Estimates from a network trained on simulations for possibly hypothetical materials (not simulated directly).

ML-r2SCAN with HSE06's shift run on amorphous Sn0.51Hf0.35Si0.14ON0.667 (remark: a learned potential made the glass; this method failed a lab check) finished: predicted Tauc optical gap = 2.8 eV
ML-r2SCAN with HSE06 band edges run on rhombohedral calcium zirconate (R-3), O interstitial (O(i)) (remark: further charges may be stable) finished: (+1/0) defect level above the top of the valence band = 1.0 eV
ML-r2SCAN+rVV10 on a learned potential's paths run on cubic Ra10As6AuF4 (F-43m), F vacancy hopping, ion charge: -1, path: the easiest finished: migration barrier = 1.7 eV
ML-r2SCAN+rVV10 run on TeO3(01-12) [R-3c] covered by ZrS2(0001) [P-3m1], fit 4 (remark: this method failed a lab check) finished: work of interfacial separation = 0.7 J/m2
ML-r2SCAN run on monoclinic Mo16Zr7SiO64 (C2/m), at 300 K finished: lattice thermal conductivity κ_pure of isotopically pure material = 1.2 W/(m·K)
ML-r2SCAN run on Ca2ZnSeS2 (Cmc21), (010) surface, from the bulk band edges finished: ionisation energy = 5.1 eV
ML-r2SCAN+rVV10 with HSE06 band edges run on Cu(110)/BiOBr monolayer (remark: this method failed a lab check) finished: electron barrier height = -0.6 eV
ML-r2SCAN run on monoclinic ThLi2Rb2O4 (C2/m) (remark: without LO-TO splitting) finished: highest-frequency Γ mode without LO–TO splitting = 641 cm⁻¹